Estimates for ideal, clean interfaces

crystal  functional  remark  result
Pm-3m AuZn(111) on F-43m BeTe(110)  ML-r²SCAN+rVV10  this method failed a lab check: work of separation  work of separation per unit area 0.77 J m-2
trigonal TiTe<sub>2</sub>(0001) deposited on cubic LuPd(110)  ML-r²SCAN+rVV10  -  work of separation per unit area 1.69 J m-2
Au(001) in contact with HfSi(111) (FeB structure)  ML-r²SCAN+rVV10  this method has passed no lab check, and failed one on pairs that react  interface separation energy 2.95 J m-2
tetragonal Nb<sub>4</sub>N<sub>5</sub>(001) deposited on tetragonal Nb<sub>5</sub>Se<sub>4</sub>(110)  ML-r²SCAN+rVV10  -  work of separation per unit area 1.42 J m-2